| Compound | Functional | Shortest nearest-neighbor distance across the interface [Å] |
|---|---|---|
| Im-3m Li(111) on Fm-3m Cu(111) | ML-r2SCAN+rVV10 | 2.42 |
| Fm-3m Co (111)/Pnnm CaBr2 (010), coincidence cell 2 | ML-r2SCAN+rVV10 | 2.52 |
| P63/mmc Hf (10-11)/P4bm Ba2TiSi2O8 (100) | ML-r2SCAN+rVV10 | 2.04 |
| I4/mcm TiSb2 (110)/I-42d CuBS2 (110) | ML-r2SCAN+rVV10 | 2.37 |
| I41/amd TiO2 (101)/P63/mmc AgCoO2 (0001) | ML-r2SCAN+rVV10 | 2.13 |
| I4/mmm In (001)/Fm-3m CdF2 (111) | ML-r2SCAN+rVV10 | 2.48 |
| Fm-3m RbF(100) on R-3m NaTmS2(10-14) | ML-r2SCAN+rVV10 | 2.25 |
| I41/amd Sn (110)/Pm-3m NbO (100) | ML-r2SCAN+rVV10 | 2.86 |
| Fm-3m Cu (110)/Fm-3m Li2S (110) | ML-r2SCAN+rVV10 | 2.32 |
| Pm-3m TmTl (100)/Fd-3m Si (110), coincidence cell 2 | ML-r2SCAN+rVV10 | 2.74 |
| P21/m TaS3(10-2) on P63/mmc Sm(0001) | ML-r2SCAN+rVV10 | 2.64 |
| I4/mmm Bi2O2Se (103)/P4/mmm K2PdCl4 (201) | ML-r2SCAN+rVV10 | 2.75 |
| R-3m Bi2Se3(0001) on P63mc CdS(10-10) | ML-r2SCAN+rVV10 | 2.98 |
| P42/mnm RuIn3(001) on Fm-3m Na2Te(111) | ML-r2SCAN+rVV10 | 2.92 |
| Pmn21 Cu2HgSiS4 (010)/Cmcm Al2TiO5 (023) | ML-r2SCAN+rVV10 | 2.07 |
| Fm-3m Rb2SnCl6 (111)/R-3 Zn2SiO4 (21-31) | ML-r2SCAN+rVV10 | 2.36 |
| P4/nmm ZrSiS (001)/Pnma Ca3AsN (110) | ML-r2SCAN+rVV10 | 2.88 |
| Ibam Ba2ZnBi2 (010)/P-4m2 InGaAs2 (100) [zincblende (110)], coincidence cell 4 | ML-r2SCAN+rVV10 | 2.96 |
| Fm-3m PbSe (110)/I-42d CuBS2 (110) | ML-r2SCAN+rVV10 | 2.26 |
| F-43m AlP(110) on Pnma CaTiO3(001) | ML-r2SCAN+rVV10 | 1.81 |
| Fm-3m Rb2PtCl6 (111)/R-3m Ba3As2O8 (0001) | ML-r2SCAN+rVV10 | 3.27 |
| P63/mmc Ti3Al (0001)/Cm ScAl3N4 (010) [wurtzite (11-20)] | ML-r2SCAN+rVV10 | 1.99 |
| Pnma Pd3B (010)/P21 HfZrO4 (001) [ferroelectric hafnia (100)] | ML-r2SCAN+rVV10 | 2.09 |
| P63/mmc Mg (10-10)/Pmn21 AgCd2GaS4 (100) | ML-r2SCAN+rVV10 | 2.43 |